# Learned estimates of DFT results for materials that may not exist (not calculations)

Within ML-r2SCAN+rVV10, Ag1 Ho1 S2 in #227 is found to have a Debye temperature of the mean phonon frequency of 293 K.
Bi3 S6 Sb1 in #11 was studied in ML-r2SCAN and r2SCAN+rVV10, where its ionic permittivity equals 60.